Ni3P8Pd21Pt4 (space group P-3m1)
functional: ML-r²SCAN
formation energy per atom: -0.42 eV per atom

Zn5GaSnS4O3 (space group P-1), (2-21) surface
functional: ML-r2SCAN+rVV10
γ_surf: 0.53 J m⁻²

monolayer SnS supported on Cd(0001)
functional: ML-r2SCAN+rVV10 with HSE06 band edges
remark: this method failed a lab check
electron barrier height: 0.73 eV

Na2Mg3Mo4O16(03-1) surface (space group P1)
functional: ML-r²SCAN
γ_surf: 0.50 J m⁻²